Estimates, from a fitted model

# ML-estimated highest zone-centre phonon frequency [cm^-1]; ML-estimated volume per atom [Å³]; ML-estimated Young's modulus [GPa]; ML-estimated linear thermal expansion coefficient [10⁻⁶/K]; ML-estimated formation enthalpy [eV/atom]
Li2Ni(MoSe4)2 = 400, 21.9, 41, 18, -0.64
Hg0.8Cd0.2S = 320, 25.1, 43, 5.4, -0.33
SrIrS3 = 370, 19.88, 90, 12, -1.14
Ag3S3ClO = 830, 21.1, 22, 20, -0.35
K6Ti3Zn2Br22 = 280, 32.0, 17, 32, -1.59
Li14Mn2SN8 = 840, 10.07, 120, 19, -0.68
Al0.89B1.85S0.15 = 970, 9.22, 270, 10, -0.23
hexagonal Li0.99H0.01Cl (#186) = 440, 20.0, 26, 33, -2.09
BaFe2Sn6As6 = 230, 23.2, 80, 16, -0.32
RbTeBrCl4 = 300, 32.2, 15, 37, -1.13
SrCO2.75S0.25 = 1700, 13.69, 67, 22, -2.41
RuTe1.7Sn0.3 = 240, 23.3, 120, 10, -0.33
monoclinic Cs2NaMn(CSi)6 (#14) = 990, 16.35, 120, 10, -0.17
rhombohedral Rb4CdP2 (#166) = 340, 39.9, 19, 30, -0.44
dichlorine tetroxide = 1100, 17.34, 18, 45, 0.02
Cl4I3YZn2 = 330, 32.7, 19, 23, -1.53